crystal	space group	system	method	heat capacity weighted anharmonic linewidth percent of frequency
NaInSnP2	R3m, no. 160	evaluated at temperature T = 300 K	ML-r2SCAN+rVV10	2.12